Surrogate-model predictions for real and hypothetical materials:

[ML-r2SCAN with HSE06's shift] glassy Sc2O3–GeO2 (42.9 mol% Sc2O3, 57.1 mol% GeO2) (remark: a learned potential made the glass; this method failed a lab check): refractive index (633 nm) = 1.955
[ML-r2SCAN+rVV10] tetragonal Ca4Sr2O in I4mm: largest gap in the phonon spectrum = 58 cm⁻¹
[ML-DFT-r2SCAN] monoclinic Mg2SiBP5 in P21, temperature: 300 K: percentage of κ_lat carried by phonon coherences = 2.3
[ML-r2SCAN+rVV10] Te4O9(0001) [R-3] on tungsten diselenide (0001) [P63/mmc]: dipole-induced potential shift at the interface = 0.02 eV